These calculated values have been blurred a little, so none is exact

1. monoclinic hafnium oxide (space group P2_1/c), complex of O-site F and a Hf vacancy defect (FO–VHf): approximate HSE06 (remark: the host may rearrange around F_O–v_Hf(0); the host may rearrange around v_Hf(0)) binding energy (positive if they attract) (between neutral defects) 4.55 eV